Rough figures, taken from calculations and perturbed at random.

According to approximate hybrid DFT (HSE06), the metastable double donor level (+/2+) below Ec for the tin-fluorine pair (Sn(Zn)–F(O)) in wurtzite ZnO (P63mc, no. 186) equals about 2.12 eV.
System: a vacancy of Al next to a vacancy of O in θ-Al2O3 (C2/m); functional: approximate hybrid DFT (HSE06); binding energy of the complex for neutral defects (energy released on pairing): about 7.1 eV.
The approximate r2SCAN (Ansatz, on VASP's structure, k points: 4) prediction for the segregation energy ΔE_seg vs. bulk of Al substituting for Si in atomic plane 3 of the interface between amorphous Ti0.50(Si,Ge)0.50 and Si0.5Ge0.5 (site 1, coordinated by 2 Ge and 2 Si, sample 3) is -0.35 eV.
For a system consisting of Mg on Zn's site next to N on O's site in wurtzite ZnO (P63mc), the approximate hybrid DFT (HSE06) binding energy of the complex for neutral defects (energy released on pairing) is -0.1 eV.
With the approximate DFT (r2SCAN) functional, the E_seg at the most stable site for Fe in Ta at 650 K works out to -1.13 eV.
The binding energy of the complex for neutral defects (energy released on pairing) for interstitial H next to interstitial H in cubic Sc2O3 (Ia-3), according to approximate hybrid DFT (HSE06), is 3.85 eV.
Property: binding energy of the complex for (Ga(In)–N(O))⁻ formed from Ga(In)⁰ + N(O)⁻ (energy released on pairing); system: the nitrogen-gallium pair (N(O)–Ga(In)) in cubic In2O3; approximate DFT (r2SCAN) value: 0.00 eV.
Here the unrelaxed work of adhesion for crystalline NbTiC2 on amorphous Al2O3 with 7 O/nm² between them (remark: a learned potential made the glass) is given by approximate DFT (r2SCAN) as 2.3 J/m².
This section concerns the AlAs/GaAs(001) heterostructure with an interfacial As atom replaced by Se (areal density 0.78 × 10¹⁴ cm⁻²), whose energy of segregation to the interface from within GaAs in approximate DFT (r2SCAN) is -0.1 eV.
Q: What is the approximate r2SCAN+rVV10 with HSE06 band edges conduction band offset Ec(top layer) − Ec(bottom layer) for 1L-GaS/1L-WSi2N4? A: about -0.58 eV.
Property: segregation energy ΔE_seg vs. bulk; system: the Ga dopant occupying void site 2, surrounded by 2 Ti and 5 Si atoms, in the film of amorphous-Ti0.50Si0.50-on-Si contact sample 25; approximate r2SCAN (VASP, relaxed) value: about -0.5 eV.
Our approximate hybrid DFT (HSE06) estimate of the donor level (0/+) below Ec for the oxygen-carbon pair (O(i)–C(Si)) in 4H-SiC (remark: C_Si–O_i(+1) can rearrange into a lower defect; C_Si–O_i can rearrange into a lower defect) is about 2.73 eV.
For the E_rel (In site, In0.5Al0.5As atomic layer 2, main interface site = 0) for a substitutional Sn impurity (Al or In site) at the In0.5Al0.5As/InP(001) interface (areal density 1.43 × 10¹⁴ cm⁻²), the approximate hybrid DFT (HSE06) value is -0.01 eV.
The double acceptor level (2-/-) above Ev for the hydrogen-vacancy pair (H(i)–V(Ge)) in zinc-blende SiGe (compositionally ordered alloy) (remark: v_Ge–H_i(-1) can rearrange into a lower defect; v_Ge–H_i(-2) can rearrange into a lower defect), according to approximate DFT (r2SCAN), is about 0.89 eV.
